Surrogate-model predictions

In(101) (I4/mmm)/LaFeO₃(110) (Pnma) stack by ML-estimated r2SCAN+rVV10 (remark: this method failed a lab check: work of separation) => work of separation 0.95 J/m²
CoAl(110) (Pm-3m)/KI(110) (Fm-3m) stack by ML-estimated r2SCAN+rVV10 (remark: this method failed a lab check: work of separation) => work of separation 0.42 J/m²